formula & space group & case & method & remark & result \\
\hline
Co$_3$Mg/a-SiO$_2$ & - & - & ML-DFT (r2SCAN) & a learned potential made the glass; this method failed a lab check & effective work function 3.44 eV \\
TlNa$_{12}$Ga$_5$B$_6$O$_{24}$(301) surface & C2 & - & ML-DFT (r2SCAN) & - & surface energy σ 0.87 J m⁻² \\
BaAg$_2$GeTeS$_3$ & P1 & - & ML-r²SCAN+rVV10 & - & effective mass (holes) 0.44 m_0 \\
monoclinic BaBe4F12Mg & C2/c & (11-1) surface, from the bulk band edges & ML-hybrid DFT (HSE06) & - & ionisation energy 10.88 eV \\
Li5AlS4 & P21/m & As on S's site & ML-r²SCAN+rVV10 with HSE06 band edges & further charges may be stable & transition level ε(-/0) measured from the VBM 1.88 eV \\
Hf$_6$PdN$_4$ & C2/m & - & ML-DFT (r2SCAN) & - & rigidity modulus 118 GPa \\
K$_3$Ag$_2$Cl$_5$ & Immm & - & ML-r²SCAN+rVV10 & - & CBM effective mass 0.48 m_0 \\
R-3m Bi2Te3(0001) on F-43m ZnSe(110) & - & - & ML-r²SCAN+rVV10 with HSE06 band edges & - & valence-band offset (Bi$_2$Te$_3$ minus ZnSe) 0.59 eV \\